Surrogate-model predictions

| Compound | Space group | Case | Theory | Remark | Result |
|---|---|---|---|---|---|
| 4H-SiC | - | Sc_Si-Cu_i complex | ML-predicted HSE06 | - | binding energy of the pair in charge state +1 0.77 eV |
| SiO2 | P3221 | N_i(+1), α-quartz | ML-estimated r2SCAN | - | kinetic barrier to long-range diffusion 1.51 eV |
| α-Al2O3 | - | Y at a site normally held by Al paired with Lu substituting for Al at nearest-neighbour distance | ML-predicted HSE06 | shallow levels aren't counted | transition level for +1/0 relative to the VBM 0.59 eV |
| β-Si3N4 | - | first-neighbour pair formed by a single Zr atom replacing Si and Ge at a site normally held by Si | estimated HSE06 | - | complex binding energy with E_F at the conduction band's bottom -1.28 eV |
| hexagonal GaN | - | Hf_Ga-K_i complex | estimated HSE06 | - | charge-neutral pair binding energy -0.35 eV |
| c-Si | - | Mn_i-Si_i complex | ML-predicted HSE06 | - | binding energy (attraction positive) for Mn_i(0) + Si_i(-1) → Mn_i–Si_i(-1) 2.33 eV |
| monoclinic HfO2 | P21/c | Mn on Hf's site next to Na on Hf's site | surrogate HSE06 | shallow levels aren't counted | 0/-1 ionization level above the VBM 1.15 eV |
| hexagonal La2O3 | - | Ca on La's site next to Mn on La's site | surrogate HSE06 | shallow levels aren't counted | E(-1/-2) − E_VBM 2.66 eV |
| cubic Sc2O3 | - | La_Sc-N_O complex | ML-estimated HSE06 | - | binding energy (positive if they attract) (La_Sc(0) + N_O(+4) → La_Sc–N_O(+4)) 0.22 eV |
| bixbyite In2O3 | Ia-3 | extra Be atom between lattice sites with the As-on-In substitution as its nearest neighbour | ML-HSE06 | - | energy lowering upon pairing, As_In(+2) + Be_i(+2) → As_In–Be_i(+4) -0.9 eV |
| BN | P63/mmc | Ge on interstitial sites [-2], hexagonal | ML-HSE06 | - | migration barrier 0.66 eV |
| SnO2 | P42/mnm | Fe hopping via vacancies, rutile, on Sn's site, paired with a vacancy of Sn, charge -5 | ML-r2SCAN | - | activation energy for migration 2.17 eV |